# Properties predicted by machine learning for possibly hypothetical materials (not first-principles results)

Crystal, Space group, System, Theory, Remark, Result
rhombohedral ZnPdF6(0001)/rhombohedral NaLuS2(0001) heterojunction, -, -, ML-r2SCAN+rVV10 with HSE06 band edges, -, VBM of ZnPdF6 relative to NaLuS2 -3.0 eV
"SiO2(001) [P41212]/cubic BP(111)A interface, coincidence cell 3", -, -, ML-r2SCAN+rVV10, this method failed a lab check, work of interfacial separation 2.4 J m-2
As2 Hf1 Zr1(0001) slab, P63/mmc, -, ML-r²SCAN, -, surface energy σ 1.8 J m-2
amorphous Ti34S66, -, -, ML-r²SCAN, a learned potential made the glass, low-frequency dielectric constant 24
Hg1 Mg4 Sr4 Te10 Zn1, P2/m, -, ML-r2SCAN and r2SCAN+rVV10, -, static k value 19
Li1 N1 Te1 Zr1(11-21) slab, P3m1, -, an ML model of the study of adsorption in HSE06+D4 (starting from r2SCAN's structures), -, hydrogen adsorption energy E_ads at the HSE06-D4 level -0.2 eV
Cs1 Mo1 Se2, P-1, -, ML-r²SCAN, -, shear modulus 23 GPa
Tl(0001)/monolayer HfS2 contact, -, -, ML-r2SCAN+rVV10 with HSE06 band edges, this method failed a lab check, Ec − EF at the interface 0.2 eV
monoclinic HfZrO4(001) [ferroelectric hafnia (100)]/cubic RbI(100) heterojunction, -, -, ML-r2SCAN+rVV10 with HSE06 band edges, -, VBM of HfZrO4 relative to RbI -1.5 eV
As1 Mo2 O9 Tb1, C2/c, -, ML-r²SCAN, 4f levels left out, estimated energy band gap 3.5 eV
YGa3N4, I-42m, "neutral N vacancy, N-rich", ML-r²SCAN, -, ΔEf 2.5 eV
O2 Se3 Th2 Y1, I4/mmm, -, ML-HSE06, -, estimated energy band gap 0.0 eV
Ba2 Hg9 S7 Te8, P1, temperature: 300, ML-r²SCAN, -, "Tr(κL)/3 of the isotopically pure material at 300 K (BTE, r2SCAN functional) 0.31 W/(m K)"
FeAu4, I4/mmm, (110) surface, ML-r²SCAN, -, E_vac − EF 5.0 eV
ScAuZn, P-62m, -, ML-r²SCAN, -, ωp 4.1 eV
Hf8 Nb16 Pd7 Rh1, P42/nmc, -, ML-PBEsol, -, shear modulus 56 GPa
glassy P0.17Se0.83, -, -, ML-r2SCAN+rVV10, a learned potential made the glass, energy of formation 0.1 eV/atom
As3 Cd5 Mg1 Rb3 Sb2, P21, -, ML-r2SCAN+rVV10, -, formation energy from the elements -0.5 eV/atom
La, P63/mmc, Zr as a dilute alloying solute, ML-r²SCAN, -, heat of solution ΔH_sol from the pure element 0.6 eV
Y3ScO6, Ia-3, "Sc on Y's site, in the growth that favours it most", ML-r2SCAN with HSE06 band edges, further charges may be stable, defect formation energy E^f for a mid-gap Fermi level 0.1 eV
AuBa on amorphous HfSiO4 with 4.5 O/nm² between them, -, -, ML-r²SCAN, a learned potential made the glass; this method failed a lab check, eWF 3.9 eV
Al4 Cu1 Mn3(112) slab, P4/mmm, -, ML-r²SCAN, -, E_vac − EF 4.5 eV
amorphous B53Sb47 oxynitride with 27% N, -, -, ML-r2SCAN+rVV10, a learned potential made the glass, density 4.3 g/cm3
BiB2O4F, P32, Co on B's site, ML-DD-RSH-CAM, further charges may be stable, trap level Et − Ev (0/1-) 2.6 eV
"V3Rh/Si(100) stack, with segregated B", -, -, ML-r2SCAN with HSE06 band edges, this method failed a lab check, Ec − EF at the interface 0.5 eV
Dy3 In1 Te2(01-12) slab, P-3m1, -, ML-r2SCAN+rVV10, -, E_vac − EF 3.6 eV
La2Fe3O5, Pmma, -, ML-r²SCAN, -, formation energy from the elements -2.3 eV/atom
TiN on Si(111), -, -, ML-r2SCAN with HSE06 band edges, this method failed a lab check, Ec − EF at the interface 0.5 eV
Cs2 Ga4 O9 Si1, C2, -, ML-r²SCAN, -, compression modulus 62 GPa
"ZnxCd1−xSe (x = 0.1875)–InxGa1−xAs (x = 0.25) heterointerface, strained to InP (001)", -, -, ML-HSE06 + spin-orbit coupling, this method failed a lab check, CBM of In0.25Ga0.75As relative to Zn0.1875Cd0.8125Se 0.0 eV
V5CrAl2, R3m, -, ML-r²SCAN, -, ωp 2.0 eV
Na1 O8 U3(10-11) slab, P-62m, from the bulk band edges, ML-HSE06, -, valence band maximum below the vacuum level 6.1 eV